Output of a DFT surrogate (not simulated directly).

1. V₈WSr₄ (Cm): ML-DFT (r2SCAN) minimum unscreened plasma frequency 0.93 eV
2. Cu₁₂IrGe₃ (P4/mmm): ML-DFT (r2SCAN) minimum unscreened plasma frequency 5.31 eV
3. Rh₄Al₂Sn₂B (I4/mmm): ML-DFT (r2SCAN) minimum unscreened plasma frequency 3.78 eV
4. La8Co2Si3Ge12Sb2 (P1): ML-DFT (r2SCAN) minimum unscreened plasma frequency 1.26 eV